A fitted model's guesses for known or invented materials

| Compound | Symmetry | Case | Theory | Remark | Result |
|---|---|---|---|---|---|
| Cr3SbSi2 | R-3m | (01-18) surface | ML-r²SCAN+rVV10 | - | work function 4.41 eV |
| HfIrPt2 (111) surface | P4/mmm | - | ML-DFT-r2SCAN | - | chlorine adsorption energy calculated with the r²SCAN functional -1.82 eV |
| Nb2SrZn4 | I4/mmm | - | ML-DFT-r2SCAN | - | B0 91 GPa |
| AuTl2Sn3 | P3m1 | (11-20) surface | ML-DFT-r2SCAN | - | work function 4.00 eV |
| NiV2O6 | C2/m | - | ML-DFT-HSE06 | - | high-frequency dielectric constant 5.05 |
| a-NbLuO4–GaN interface | - | - | ML-r²SCAN with hybrid band edges | a learned potential made the glass; this method failed a lab check | electron injection barrier 1.06 eV |
| Mn5In8 | I4/m | - | ML-DFT-r2SCAN | - | ΔEf 0.00 eV atom⁻¹ |
| Mg9Se8Br2 | Pm | - | ML-DFT-HSE06 | - | predicted band gap 3.43 eV |
| MnSiP2 | R3m | neutral vacancy on the Si sublattice (VSi), Si-rich | ML-DFT-r2SCAN | - | E_form 1.39 eV |
| BaAu2Bi2 | I4/mmm | - | ML-r²SCAN+rVV10 | - | rigidity modulus 13.8 GPa |
| CsSrGaF6 | Imma | - | ML-DFT-r2SCAN | - | effective mass of electrons 0.56 mₑ |
| RhBi2/4H-SiC(0001) | - | - | ML-DFT-r2SCAN | - | interfacial energy per unit area (γ_int) 1.20 J/m^2 |
| Mn2Sn | P63/mmc | - | ML-DFT-r2SCAN | - | mean linear CTE at 300 K 19.0 10⁻⁶/K |
| C13H9CdNO4 | C2/c | - | ML-DFT-PBEsol | - | ΔEf -0.28 eV atom⁻¹ |
| Sc2HfS5 | Cmcm | - | ML-DFT-r2SCAN | - | hole effective mass 0.65 mₑ |
| Nd2NCl3 | Pbcn | - | ML-DFT-r2SCAN | without LO-TO splitting | maximum zone-center phonon frequency (no LO-TO splitting) 603 cm-1 |
| Cu3In2GaO6 | C2/m | - | ML-r²SCAN+U | - | hole effective mass 2.63 mₑ |
| ZrTi4N6 | Cmcm | - | ML-DFT-PBEsol | - | rigidity modulus 165 GPa |
| a-SiO2/a-HfO2 heterostructure with a ternary oxide interlayer of 75 cation% Nd and 25 cation% Ba | - | - | ML-DFT-r2SCAN | a learned potential made the glass; this method failed a lab check; the HfO2 is largely crystalline | gate threshold voltage shift -0.848 V |
| amorphous SiB0.257C0.095 (2.479 g/cm3) | - | - | ML-r²SCAN+rVV10 | a learned potential made the glass | Young's modulus of elasticity 143 GPa |
| GaHg | Pm-3m | - | ML-DFT-r2SCAN | - | bulk resistivity at room temperature 16.0 μΩ cm |
| CaGa2Zr4O12 | C2 | - | ML-r²SCAN+U and HSE06 | - | high-frequency dielectric constant 4.01 |
| cubic Ca(110)/C-type Gd2O3(110) interface | - | - | ML-r²SCAN+rVV10 | this method failed a lab check | interfacial work of separation 1.48 J/m^2 |
| Sc6Fe2Ni3Sb3O23 | P-1 | - | ML-r²SCAN+U | - | hole effective mass 6.5 mₑ |
| LaAg6Al2 (221) surface | P4/mmm | - | ML-RPBE | - | RPBE-calculated nitrogen adsorption energy ΔE_N* -0.83 eV |
| amorphous aluminum tantalum oxide (Al0.58Ta0.42O1.92) | - | - | ML-r²SCAN+rVV10 | a learned potential made the glass | per-atom formation energy -3.11 eV atom⁻¹ |
| GaNbO4 | I41md | - | ML-DFT-r2SCAN | - | effective mass of electrons 1.17 mₑ |
| SrB2Se6 bilayer | - | - | ML-r²SCAN+rVV10 | this method failed a lab check | work of adhesion 0.353 J/m^2 |
| amorphous Si23As7S70 | - | - | ML-r²SCAN+D3 | a learned potential made the glass | predicted gap without tail states 2.79 eV |
| MnFe2S4 | Pmn21 | - | ML-DFT-r2SCAN | without LO-TO splitting | maximum zone-center phonon frequency (no LO-TO splitting) 380 cm-1 |
| Ca2Al2GeO7 | P-421m | - | ML-DFT-HSE06 | - | high-frequency dielectric constant 2.79 |
| GaGe2SbTe6 | P312 | - | ML-r²SCAN and r²SCAN+rVV10 | - | static k value 32.6 |